Calculated results with some random noise added

compound  symmetry  system  theory  remark  result
monoclinic HfO2  P21/c  first-neighbour pair formed by Sr at a site normally held by Hf and substitutional Ca on the Hf site  approximate HSE06  the host may rearrange around Ca_Hf–Sr_Hf(-2)  E(-2/-4) − E_VBM 2.54 eV
4H-SiC  -  Al_Si-O_i complex  approximate HSE06  -  thermodynamic -1/-3 level above the valence band 2.8 eV
silicon  -  S on Si's site next to Sn on Si's site  approximate HSE06  -  binding energy, neutral complex from neutral partners -0.19 eV
HfZrO4  Pc  Mg in place of one Hf atom beside a Ga_Hf substitution, an ordered alloy  approximate HSE06  the host may rearrange around Ga_Hf–Mg_Hf(+2); the host may rearrange around Ga_Hf(+1); the host may rearrange around Mg_Hf(+1); a lower state of Mg_Hf(+1) may be missing  stabilization energy of the pair in Ga_Hf(+1) + Mg_Hf(+1) → Ga_Hf–Mg_Hf(+2) 0.59 eV